Rough figures, taken from calculations and perturbed at random.

The short answer is that the approximate DFT-r2SCAN grain boundary segregation free energy for the W host with Au solute at T = 450 K is about -2.06 eV.
The approximate DFT-r2SCAN functional places the grain boundary segregation free energy for the W host with Si solute at T = 900 K at -1.6 eV.
For the W host with Li solute at T = 700 K, the grain boundary segregation free energy expected from approximate DFT-r2SCAN is about -0.61 eV.
The approximate DFT-r2SCAN grain boundary segregation free energy for the Ni host with P solute at T = 450 K is -1.16 eV.
As for the Al host with Nb solute at T = 500 K, the grain boundary segregation free energy with approximate DFT-r2SCAN comes out at -0.3 eV.
With the approximate DFT-r2SCAN functional, the grain boundary segregation free energy for the Al host with Ti solute at T = 600 K works out to about -0.5 eV.
Next is the Al host with Zn solute at T = 850 K, where approximate DFT-r2SCAN puts the grain boundary segregation free energy at about -0.14 eV.
The predicted grain boundary segregation free energy for As in W at 550 K, using approximate DFT-r2SCAN, is -1.95 eV.
Evaluating the grain boundary segregation free energy for the W host with K solute at T = 700 K with approximate DFT-r2SCAN gives about -2.81 eV.
The approximate DFT-r2SCAN value of the grain boundary segregation free energy for the W host with Rh solute at T = 500 K is -1.9 eV.
In approximate DFT-r2SCAN, the grain boundary segregation free energy associated with the Pd host with Mo solute at T = 500 K is about -0.32 eV.
In the approximate DFT-r2SCAN description of the Al host with Pt solute at T = 500 K, the grain boundary segregation free energy is about -0.7 eV.
